For comparison, La0.001Ba1.8F1.2 has an ML-estimated thermal conductivity of 15.4 W m⁻¹ K⁻¹.
For comparison, MgSnP2 has an ML-estimated thermal conductivity of 13.6 W m⁻¹ K⁻¹.
For comparison, Cl3 O17 P2 Rb3 has an ML-estimated formation enthalpy of -1.09 eV atom⁻¹.
For comparison, Ag3 B5 O10 Zn1 has an ML-estimated band gap energy of 3.02 electron-volts.
For comparison, Se3 V1 has an ML-estimated formation enthalpy of -0.66 eV atom⁻¹.
For comparison, In3SbAs2 has an ML-estimated band gap energy of 0.22 electron-volts.
For comparison, Al1 Ni1 Ti1 has an ML-estimated thermal conductivity of 7.4 W m⁻¹ K⁻¹.
For comparison, Br3 Cl2 N2 Rh1 Zr2 has an ML-estimated formation enthalpy of -1.35 eV atom⁻¹.